Output of a DFT surrogate for real and hypothetical materials (not first-principles results).

Hf10Al6Cu5Ni3Pt3 [Fddd] / ML-DFT-r2SCAN / 450 nm reflectance: 50.4 %
LaY2ScTe4 [Cmmm] / ML-r2SCAN+rVV10 / 450 nm reflectance: 14.6 %
orthorhombic Ru5WTi6 [Immm, orthorhombic] / ML-DFT-r2SCAN / 450 nm reflectance: 60.6 %
Sr3La3Ni2Pt16 [P-42m] / ML-DFT-r2SCAN / 450 nm reflectance: 52.7 %
orthorhombic ZnGaV3 [Cmcm, orthorhombic] / ML-DFT-r2SCAN / 450 nm reflectance: 55.0 %
orthorhombic Bi2MgSr [Pnma, orthorhombic] / ML-DFT-r2SCAN / 450 nm reflectance: 44.1 %
tetragonal Li4La7Si10Ag4 [I4/mmm, tetragonal] / ML-DFT-r2SCAN / 450 nm reflectance: 45.3 %
rhombohedral Pt2Y2Ge15 [R-3m, rhombohedral] / ML-DFT-r2SCAN / 450 nm reflectance: 54.8 %
orthorhombic Al2Tc3Zn3 [Pmmm, orthorhombic] / ML-DFT-r2SCAN / 450 nm reflectance: 47.8 %
tetragonal Ir2BaP4 [I4/mmm, tetragonal] / ML-DFT-r2SCAN / 450 nm reflectance: 35.7 %
LiNi4In12 [C2/m] / ML-r2SCAN+rVV10 / 450 nm reflectance: 64.9 %
Ag2BiCrTe4 [I-4m2] / ML-r2SCAN+rVV10 / 450 nm reflectance: 47.7 %
Gd3InGa2Sn3Ir [Pmma] / ML-DFT-r2SCAN / 450 nm reflectance: 53.2 %
rhombohedral AlAu4Ag2Sc [R-3m, rhombohedral] / ML-DFT-r2SCAN / 450 nm reflectance: 59.5 %
tetragonal Mg2NiMn [I-4, tetragonal] / ML-DFT-r2SCAN / 450 nm reflectance: 56.8 %
Sr5PrSe6 [Immm] / ML-DFT-r2SCAN / 450 nm reflectance: 14.2 %